Properties predicted by machine learning for materials that may not exist (not first-principles results)

| Crystal | Space group | Case | Method | Median relaxation time of heat-carrying phonons [ps] |
|---|---|---|---|---|
| Ag2ZnF4 | Pbam | at 300 K | ML-r2SCAN+U | 1.69 |
| LaZnInTe3 | P-1, no. 2 | for T = 300 K | ML-r2SCAN+rVV10 | 6.9 |
| AlIr(OH)6 | P2_1, no. 4 | for T = 300 K | ML-r2SCAN meta-GGA | 19.1 |
| Lu2RuO5 | P4_2/m, no. 84 | for T = 300 K | ML-r2SCAN meta-GGA | 16.5 |
| Ba5Gd8Co4O21 | P1, no. 1 | for T = 300 K | ML-r2SCAN+U | 6.9 |
| LiScAs2O6 | C2/c | at 300 K | ML-r2SCAN+rVV10 | 6.8 |
| In2GeTe | I-42d, no. 122 | for T = 300 K | ML-r2SCAN+rVV10 | 59 |
| Rh3Si2O8 | R3m | at 300 K | ML-r2SCAN+U | 34.0 |
| Sr2VZn2PO9 | C2/m, no. 12 | for T = 300 K | ML-r2SCAN meta-GGA | 3.22 |
| TlSbS2 | C2/c | at 300 K | ML-r2SCAN+rVV10 | 8.0 |
| Nb7Al8BiO31 | P-42m, no. 111 | for T = 300 K | ML-r2SCAN meta-GGA | 7.3 |
| In4SnAs4PbO14 | R32, no. 155 | for T = 300 K | ML-r2SCAN meta-GGA | 5.3 |